Estimates, from a fitted model

Columns: ML-estimated atomic volume [Å³/atom]; ML-estimated thermal conductivity [W m⁻¹ K⁻¹]; ML-estimated bulk modulus B [GPa]; ML-estimated Debye temperature [K]
K2TiS3, 26.1 1.40 26.8 253
KLiLa2Mo4O16, 14.19 2.39 70 327
In5Cl7, 29.5 0.58 15.9 144
AgZrN4H4 [P-1], 10.24 2.05 49.5 322
Na3As5H24O26, 10.13 1.29 28.2 362
ZrCu2Te3, 24.6 1.43 43.8 194
Zn2BN2F, 11.95 4.83 104 416
La2Be2SiO7, 11.79 3.44 145 536
Tb4CrGa12, 18.62 14.7 85 318
BiAu3F12, 15.62 0.91 23.0 160
Hf3Mn4Si6, 14.01 4.86 164 464
BaSAs, 29.0 1.17 37.2 224
Y6Nb4.9Ta0.1, 25.0 11.1 73 231
CuGe2ZnO6, 11.08 4.47 107 447
Nb2SbC6Cl7O6, 21.5 1.45 9.7 180
Li2C2O5CrH5S2, 11.87 1.60 27.8 346
Ce4N7 [P2_1/c], 14.16 7.6 151 398
Gd1.5Fe0.5Te2H6SO13, 11.60 1.47 50 322
SIAu, 29.4 1.06 18.1 119
SmCd3P3, 23.3 2.74 64 272
Gd5Sn3 [P63/mcm], 29.0 1.68 57 217
InFeNi2, 13.42 39.7 143 274
YMo5O12, 11.65 4.19 163 500
K3NaSi3Se8, 28.6 0.78 17.2 173